the LaPd3P2(20-1) surface [C2/m] was studied in ML-r²SCAN, where its E_vac − EF equals 3.6 eV. Ag2CoPdF6 [P-1] was studied in ML-r²SCAN+U, where its hole effective mass equals 6 m_0. Within ML-r²SCAN, the SrMg4O5(112) surface [I4] (from the bulk band edges) is found to have an ionization energy of 4.5 eV. the KSmP2S7(010) surface [P21/c] (from the bulk band edges) was studied in ML-r²SCAN+rVV10 (remark: 4f levels left out), where its ionization energy equals 5.8 eV. the Sc3TlC3Cl2O11(021) surface [Cc] was studied in ML-r²SCAN+U, where its ionization energy equals 7.1 eV. Within ML-r²SCAN+rVV10 with HSE06 band edges, the Ni (111)/single-layer GeSe contact (remark: this method failed a lab check) is found to have an Ec − EF at the interface of 0.9 eV. LiO3 [Imm2] was studied in ML-r²SCAN, where its B0 equals 42 GPa. Within ML-PBEsol + SOC, Sc5HfN4 [Pmma] is found to have a ρ(300 K) of 34 micro-ohm cm. Cmce Ba5Sb4(100) on R-3 CaPtF6(01-12) was studied in ML-r²SCAN+rVV10 (remark: this method failed a lab check), where its work of separation (WoS) equals 2.0 J/m². The dilute limit of Ge doping in aluminium [P4132] was studied in ML-r²SCAN, where its solution energy relative to the elemental solute equals 0.6 eV. a-Si0.43In0.41Al0.16O1.269N0.298 was studied in ML-r²SCAN with HSE06's shift (remark: a learned potential made the glass; this method failed a lab check), where its predicted Tauc gap energy ET equals 3.4 eV. Within ML-r²SCAN+rVV10, amorphous Si38N37C16B9 at 2.743 g/cm³ (remark: a learned potential made the glass) is found to have a Young's modulus E of 253 GPa. Within ML-HSE, amorphous Ge28Si18S54 (remark: a learned potential made the glass) is found to have a predicted bandgap energy with band tails omitted of 2.5 eV. Chlorine substituting for oxygen (ClO) in β-zinc(II) oxalate was studied in ML-r²SCAN with HSE06 band edges (remark: further charges may be stable), where its trap level Et − Ev (-1/0) equals 4.4 eV. A neutral Ga vacancy in Nb3Ga2 [P4/mbm] (Ga-rich) was studied in ML-r²SCAN, where its defect formation enthalpy ΔHf equals 3.4 eV. LaNb8 [Imma] was studied in ML-r²SCAN, where its predicted band gap equals 0.0 eV. amorphous 81.9Ta2O5·8.6Y2O3·9.5ZrO2 was studied in ML-r²SCAN with HSE06's shift (remark: a learned potential made the glass; this method failed a lab check), where its predicted Tauc gap energy ET equals 4.7 eV. a-In28Al13Sb7Se52 was studied in ML-r²SCAN+rVV10 (remark: a learned potential made the glass), where its gravimetric density equals 5.2 g/cm^3. AgBe2GaSe4 [I41/acd] was studied in ML-r²SCAN, where its average linear thermal expansion coefficient at 300 K equals 9 ×10⁻⁶ K⁻¹. Ni2ScPt [Pmmm] was studied in ML-r²SCAN, where its plasma frequency ωp equals 4.2 eV. SrMg3Cr2O10 [P21/c] was studied in ML-r²SCAN, where its effective mass of electrons equals 20 m_0. Cmcm CaTi2O4(001) on I4/mmm BaO2(110) was studied in ML-r²SCAN+rVV10 (remark: this method failed a lab check), where its work of separation (WoS) equals 2.2 J/m². Within ML-r²SCAN with hybrid band edges, amorphous P0.7Hf0.3O1.65 on GaN (remark: a learned potential made the glass; this method failed a lab check) is found to have an electron injection barrier of 3.9 eV. Within ML-r²SCAN, a-SiO2/(Ac,Li)Ox/a-HfO2 (Ac:Li = 75:25 in the interlayer) (remark: a learned potential made the glass; this method failed a lab check; the HfO2 is largely crystalline) is found to have a threshold-voltage change (ΔVTH) of -0.70 V.